These calculated values have been blurred a little, so none is exact

crystal, case, functional, result
ferroelectric orthorhombic hafnium(IV) oxide, pair made of lanthanum on the hafnium site and silicon on the hafnium site, approximate HSE06, Eb (> 0 is attractive) for La_Hf¹⁻ + Si_Hf¹⁺ -> (La_Hf–Si_Hf)⁰ 0.91 eV
β-gallium sesquioxide, pair made of iron on the gallium site and nitrogen on the oxygen site, approximate HSE06, Eb (> 0 is attractive) for EF = Ev + Eg/2 -0.2 eV